Estimates for ideal, clean interfaces

surrogate r2SCAN+rVV10 gives an orthorhombic molybdenum diphosphide (010)/cubic germanium(111) junction (remark: this method failed a lab check: work of separation) an interfacial work of separation of 1.5 J/m^2.
surrogate r2SCAN+rVV10 gives a tetragonal tungsten disilicide (110)/orthorhombic ZrPtGe(001) junction an interfacial work of separation of 3.65 J/m^2.